Properties predicted by machine learning for possibly hypothetical materials

At the ML-r²SCAN+rVV10 with HSE06 band edges level, cubic ZnSe(100) covered by cubic CsF(100), lattice match 2 shows a ΔE_v (CsF relative to ZnSe) of -3.42 eV.
At the ML-HSE06 + spin-orbit coupling level, InSb0.125As0.875/In0.5625Al0.4375As0.5Sb0.5 grown on GaSb(001) (remark: this method failed a lab check) shows a ΔE_v (InAs0.875Sb0.125 relative to In0.5625Al0.4375As0.5Sb0.5) of -0.03 eV.
At the ML-r²SCAN+U level, the (110) surface of V2CaO6 (space group P42/mnm) (from the bulk band edges) shows an ionization energy of 6.86 eV.
According to ML-r²SCAN+rVV10, a rhombohedral Bi(0001)/orthorhombic MoO3(100) junction (remark: this method failed a lab check) has a W_sep of 0.43 J/m2.
At the ML-DFT-r2SCAN level, CuZn2O3 (space group P2_1, no. 4) shows a predicted bandgap energy of 0.65 eV.
At the ML-r²SCAN+rVV10 level, the interface between Cu(001) and TiSi2(001) (C49 structure) (remark: this method failed a lab check) shows a W_sep of 3.20 J/m2.
According to ML-r²SCAN+rVV10 with HSE06 band edges, Ibam Ba2ZnAs2(010) on F-43m AlP(110) has a ΔE_v (Ba2ZnAs2 relative to AlP) of 1.32 eV.
At the ML-DFT-HSE06 level, CsCdRhBr6 (space group Cm, no. 8) shows a predicted bandgap energy of 2.86 eV.
At the ML-r²SCAN with HSE06 band edges level, AuCu3 on N-terminated diamond(110) (remark: this method failed a lab check) shows an n-type Schottky barrier of 2.36 eV.
According to ML-r²SCAN+rVV10 with HSE06 band edges, the interface between Os(0001) and PbF2(111) (fluorite structure) has an n-type Schottky barrier of 2.59 eV.
According to ML-r²SCAN+rVV10, amorphous Sn87Al13 oxide (remark: a learned potential made the glass) has an elastic modulus of 134 GPa.
According to ML-DFT-r2SCAN, Zr5TaSn3 (space group P6_3/mcm, no. 193) has a rigidity modulus of 64 GPa.